Machine-learning estimates, not calculations

Q: What does ML-predicted HSE06 give for the N_O-Sc_Hf pair in monoclinic HfO2 (remark: shallow levels aren't counted)?
A: The +3/+2 thermodynamic level (from VBM) is 1.5 eV.

Task: estimate the ML-estimated HSE06 result for the C_O-Ta_Zr complex in Hf0.5Zr0.5O2 in hafnia's polar orthorhombic form, with Hf and Zr in alternate (001) planes (remark: shallow levels aren't counted).
Answer: ε(-3/-5) referenced to the valence band edge 5.56 eV

Q: What does ML-HSE06 give for a complex of a K atom occupying an Al site and a F atom at an interstitial site in sapphire (Al2O3) (remark: shallow levels aren't counted)?
A: The +2/+1 thermodynamic level (from VBM) is 0.45 eV.

Q: What does estimated HSE06 give for an Y atom occupying a Si site paired with a Li_i interstitial in α-quartz SiO2 (remark: shallow levels aren't counted)?
A: The +2/+1 thermodynamic level (from VBM) is 0.17 eV.